Neural-network predictions for materials that may not exist (not simulated directly)

[ML-r2SCAN meta-GGA] Ru₃PtGa (space group Pm-3m): Poisson ratio = 0.29
[ML-r2SCAN meta-GGA] Na₃UAg₃O₆ (space group P-1), at 300 K: frequency below which heat is carried (50%) = 43 cm-1
[ML-r2SCAN meta-GGA] ZnO₃Rh₄ (space group Pmmm): interband ε2 (5 eV) = 5.5
[ML-r2SCAN+U] double perovskite NiMnSc₂O₆, at 300 K: four phonon percent of heat carrying phonons scattering = 13
[ML-r2SCAN meta-GGA] Co₃Pt₄Sb (space group I4/mmm): resistivity times mean free path along best axis = 13 ×10⁻¹⁶ Ω m²
[ML-r2SCAN meta-GGA] Zr₂Ni₃Si (space group P6₃/mmc): spin polarisation at Fermi level = 15 %
[ML-r2SCAN meta-GGA] ScPt₂B₂ (space group C2/c): least unscreened plasma energy over polarisations = 2.6 eV
[ML-r2SCAN meta-GGA] Sr₄Ca₂Te₃O₁₅ (space group Cmcm): distance to the next conduction band = 0.6 eV
[ML-r2SCAN shifted to the HSE06 gap + spin-orbit coupling] Cs₅NaI₆ (space group C2/m): direct absorption at 589 nm = 0 per μm
[ML-r2SCAN meta-GGA] Be₄Cd₁₀S₇O₇ (space group Cc): density = 5.2 g/cm³
[ML-r2SCAN meta-GGA] La₆MgZn₂ (space group Pbam): resistivity times mean free path along worst axis = 33 ×10⁻¹⁶ Ω m²
[ML-r2SCAN+rVV10 shifted to the HSE06 gap] Cs₆IF₅ (space group P-1): Abbe number = 45